Estimates, from a fitted model

For each compound: ML-estimated E_g [eV]; ML-estimated formation enthalpy [eV per atom]
Sr3Cu2Cl2O4 1.45 -2.26
BiTl3S3 1.44 -0.38
CsCu2Br2.1Cl0.9 3.78 -1.11
As4Pt 0.42 -0.40
Na4LiIO6 3.62 -1.57
La1.6Nd0.4O3 5.08 -3.73
Y0.12Tm0.88VO4 3.69 -3.19
BaNdNO 1.81 -2.23